# Properties predicted by machine learning for materials that may not exist

Compound	Symmetry	System	Method	Remark	Result
orthorhombic TaMn3Pd12	Pmmm, orthorhombic	-	ML-HSE	-	estimated band gap 0.00 eV
a-SiO2 with a Ba3Ti overlayer	-	-	ML-r²SCAN	a learned potential made the glass	ideal work of separation with unrelaxed surfaces 3.00 J m-2
trigonal Nd5Er9Pt4Au2	P31m, trigonal	-	ML-r²SCAN	-	modulus of rigidity (G) 21.9 GPa
tetragonal BeZnSn2As4	I-4, tetragonal	As vacancy defect (Vac_As)	ML-HSE	further charges may be stable	E(-/0) - E_VBM 0.54 eV
TiFeB	C2/c	-	ML-r²SCAN	-	estimated band gap 0.00 eV
HoNiSb(110) (F-43m)/AlInP2(112) (P-4m2) [zincblende (110)]	-	-	ML-r2SCAN+rVV10 with HSE06 band edges	4f levels left out	valence band offset ΔEv (positive if lower in AlInP2) 1.03 eV
rhombohedral Ta2VSnC2S2	R-3m, rhombohedral	-	ML-r²SCAN	-	formation energy per atom -0.74 eV atom⁻¹
Hf3AlN(021) (Cmcm) on top of WTe2(001) (Pmn21), lattice match 2	-	-	ML-r2SCAN+rVV10	this method failed a lab check	work of interfacial separation 1.43 J m-2
monoclinic Ba2Eu2O5	P21, monoclinic	-	ML-r²SCAN	-	formation energy per atom -3.02 eV atom⁻¹
monoclinic Ag2DyF5	C2/c, monoclinic	single Dy ↔ Ag site swap, charge: 0	ML-r2SCAN+U	-	defect formation energy E_form of a closely spaced antisite pair 1.37 eV
amorphous 50SiO2-38GeO2-12MgO (mol%)	-	-	ML-r2SCAN with HSE06's shift	a learned potential made the glass; this method failed a lab check	estimated optical band gap Eg from the Tauc plot 5.23 eV
MgAl2O4(110) (Fd-3m)/PbZrO3(100) (Pbam)	-	-	ML-r2SCAN+rVV10 with HSE06 band edges	-	valence band offset ΔEv (positive if lower in PbZrO3) -2.28 eV
orthorhombic Ti3As2Pb5O10	Pmc21, orthorhombic	-	ML-r2SCAN+U	-	estimated band gap 0.81 eV
RaCu2S2	I4/mmm	(001) surface, from the bulk band edges	ML-HSE	-	ionization energy 1.98 eV
cubic Ba2ZnPuO6	Fm-3m, cubic	-	ML-r²SCAN	-	formation energy per atom -2.76 eV atom⁻¹
orthorhombic MgFeTi4O10	Amm2, orthorhombic	-	ML-r2SCAN+U and HSE06	-	ε∞ 4.68